Surrogate-model predictions (not calculations).

Calculations on a neutral O-site vacancy (VO) in TaRaO3 (space group Pm-3m) (O-rich) with ML-DFT-r2SCAN yield a defect formation energy of 6.96 eV.

With ML-DFT-r2SCAN, we obtain for a neutral N-site vacancy (VN) in In2Zn4P3N9 (space group Pmmm) (N-rich) a defect formation energy of 2.26 eV.